formula  space group  case  theory  remark  result
BeF₃  Aea2, No. 41  Vac_Be center  ML-r²SCAN with HSE06 band edges  further charges may be stable  (0/+1) defect level above the top of the valence band 1.57 eV
double perovskite Ca₂ScNbO₆  -  -  ML-r²SCAN  -  optical dielectric constant 4.52